Calculated results with some random noise added

{"compound": "monoclinic ZrO2", "space_group": "P21/c", "system": "Hf_Zr-La_Zr pair", "method": "approximate HSE06", "neutral binding energy [eV]": 0.39}
{"compound": "wurtzite GaN", "space_group": "P63mc", "system": "P on N's site next to a vacancy of Ga", "method": "approximate HSE06", "remark": "P_N–v_Ga can rearrange into a lower defect", "binding energy for E_F pinned at the conduction band's bottom [eV]": 0.88}
{"compound": "α-Al2O3", "system": "Ca on the Al site paired with an O vacancy", "method": "approximate HSE06", "binding energy with pair and constituents neutral [eV]": 4.83}
{"compound": "α-quartz SiO2", "system": "H at an interstitial site and the P_Si substitutional defect side by side", "method": "approximate HSE06", "neutral complex dissociation energy [eV]": 3.39}
{"compound": "quartz-type GeO2", "system": "complex of the F_O substitutional defect and a vacancy left by a missing Ge atom at nearest-neighbour separation", "method": "approximate HSE06", "remark": "F_O–v_Ge can rearrange into a lower defect; v_Ge can rearrange into a lower defect", "E_B (neutral) [eV]": 4.5}
{"compound": "HfZrO4", "space_group": "Pc", "system": "Sr_Hf-Sr_Hf complex, an ordered alloy", "method": "approximate HSE06", "remark": "the host may rearrange around Sr_Hf–Sr_Hf(+1); a lower state of Sr_Hf–Sr_Hf(+1) may be missing; the host may rearrange around Sr_Hf(+2)", "binding energy (positive if they attract) (Fermi level at the host's own trapped hole's level) [eV]": 0.09}
{"compound": "wurtzite AlN", "space_group": "P63mc", "system": "Sc_Al substitutional defect paired with one Ge atom in place of a host Al atom at nearest-neighbour distance", "method": "approximate HSE06", "equilibrium binding energy at the valence band's top [eV]": 0.23}
{"compound": "monoclinic HfO2", "system": "nearest-neighbor pair of an O vacancy and substitutional La on the Hf sublattice", "method": "approximate HSE06", "stabilization energy of the pair in La_Hf(-1) + v_O(+2) → La_Hf–v_O(+1) [eV]": 1.54}
{"compound": "4H-SiC", "space_group": "P63mc", "system": "Si on C's site next to vanadium (V, which isn't a vacancy) on Si's site", "method": "approximate HSE06 hybrid DFT", "complex binding energy (> 0 is attractive) for neutral pair from neutral constituents [eV]": 0.37}
{"compound": "β-Si3N4", "system": "oxygen atom occupying a nitrogen site paired with silicon at a nitrogen site", "method": "approximate HSE06", "remark": "some electrons of O_N–Si_N(-4) may be the host's own; O_N–Si_N(-4) may not be converged; the host may rearrange around O_N(-3); some electrons of O_N(-3) may be the host's own", "complex binding energy with E_F at the conduction band's bottom [eV]": 0.22}
{"compound": "silicon", "system": "B_Si substitutional defect as a nearest neighbour of substitutional In on the Si site", "method": "approximate HSE06", "binding energy (positive if they attract) (B_Si(-1) + In_Si(0) → B_Si–In_Si(-1)) [eV]": 0.32}
{"compound": "rhombohedral perovskite LaAlO3", "system": "substitutional N on the O site paired with N on the O sublattice at nearest-neighbour distance", "method": "approximate HSE06", "E_B (neutral) [eV]": 2.05}
{"compound": "cubic diamond (C)", "system": "O_C-V_C pair", "method": "approximate HSE06", "binding energy (positive if they attract) (O_C(0) + v_C(0) → O_C–v_C(0)) [eV]": 5.26}
{"compound": "β-Ga2O3", "space_group": "C2/m", "system": "O_i interstitial beside substitutional Zr on the Ga sublattice", "method": "approximate HSE06", "binding energy with the Fermi level at the conduction band's bottom [eV]": 2.32}
{"compound": "wurtzite ZnO", "system": "nearest-neighbor pair of a vacant zinc site and fluorine substituting for oxygen", "method": "approximate HSE06", "neutral-state association energy [eV]": 3.64}